Surrogate-model predictions

Task: estimate the ML-predicted HSE06 result for a complex of substitutional calcium on the lanthanum sublattice and a Cr_i interstitial in hexagonal La2O3.
Answer: binding energy with pair and constituents neutral 3.58 eV

Task: estimate the ML-estimated HSE06 result for the In_B-V_B pair in h-BN [P63/mmc].
Answer: reaction energy gain for In_B(0) + v_B(0) → In_B–v_B(0) 3.28 eV

Q: What does surrogate HSE06 give for In on Zr's site next to Te on O's site in monoclinic ZrO2 [P21/c] (remark: shallow levels aren't counted)?
A: The transition level above valence band (+1/-1) is 2.13 eV.

Q: What does ML-HSE06 give for Sb on Si's site next to interstitial Cr in c-Si?
A: The binding energy (positive if they attract) (Fermi level at mid-gap) is -0.36 eV.

Task: estimate the estimated HSE06 result for the nearest-neighbour configuration of S on the C sublattice and Pt at a site normally held by Si in 4H-SiC.
Answer: binding energy (positive if they attract) (Pt_Si(-2) + S_C(0) → Pt_Si–S_C(-2)) 2.71 eV

Q: What does estimated HSE06 give for a Si_Zn substitution beside an As_Zn substitution in crystalline InGaZnO4, with Ga and Zn ordered in rows (remark: shallow levels aren't counted)?
A: The +5/+3 transition level relative to the CBM (downward) is 1.78 eV.

Task: estimate the ML-HSE06 result for the first-neighbour pair formed by interstitial Cr and the C-on-As substitution in zinc-blende GaAs.
Answer: fixed-charge binding energy for C_As(-1) + Cr_i(0) → C_As–Cr_i(-1) 0.2 eV

Task: estimate the ML-HSE06 result for a P_Si substitution paired with Se replacing a N atom in β-Si3N4.
Answer: binding energy (Fermi level at the valence band's top) -0.64 eV

Q: What does estimated HSE06 give for the nearest-neighbour configuration of interstitial Be and the C-on-O substitution in Si2N2O [Cmc21]?
A: The association energy for C_O(-1) + Be_i(+1) → C_O–Be_i(0) is 4.28 eV.

Q: What does ML-predicted HSE06 give for a nearest-neighbor pair of tungsten at a hafnium site and carbon at an oxygen site in monoclinic HfO2 (remark: shallow levels aren't counted)?
A: The energy of the +8/+6 transition above the valence band top is 1.33 eV.

Task: estimate the surrogate HSE06 result for Be occupying one Al site next to a single Sn atom replacing Al in corundum (Al2O3).
Answer: binding energy of the neutral pair 5.53 eV

Task: estimate the surrogate HSE06 result for an arsenic atom occupying an oxygen site next to a tungsten atom occupying an indium site in bixbyite In2O3 [Ia-3].
Answer: binding energy for E_F pinned at mid-gap 0.04 eV

Q: What does ML-HSE06 give for a complex of the Al-on-Hf substitution and the Ag-on-Hf substitution at nearest-neighbour separation in Hf0.5Zr0.5O2 in hafnia's polar orthorhombic form, with Hf and Zr in alternate (001) planes?
A: The binding energy for all-neutral constituents is 1.34 eV.

Q: What does surrogate HSE06 give for Fe substituting for Al next to a Sc atom occupying an Al site in wurtzite AlN (remark: shallow levels aren't counted)?
A: The E_C − ε(0/-1) is 2.31 eV.

Q: What does ML-estimated HSE06 give for the Ta_Hf substitutional defect paired with an extra H atom between lattice sites at nearest-neighbour distance in hafnon, HfSiO4 (remark: shallow levels aren't counted)?
A: The E(-3/-4) − E_VBM is 6.9 eV.

Task: estimate the ML-HSE06 result for a complex of a C atom occupying a Mo site and Ge substituting for Mo in bulk 2H-MoS2.
Answer: binding energy, neutral complex from neutral partners 0.38 eV